Surrogate-model predictions

R-3m As(0001) on Fm-3m K2SnCl6(110); ML-predicted r²SCAN+rVV10 (remark: this method failed a lab check: work of separation); interface separation energy 0.21 J/m²